Learned estimates of DFT results for materials that may not exist.

When Seᵢ in Ba₃Nb₂Se₁₈P₄ in P1̄, No. 2 is calculated with ML-r2SCAN with HSE06 band edges (remark: further charges may be stable), the (+/0) donor level above the valence band is 0.41 eV.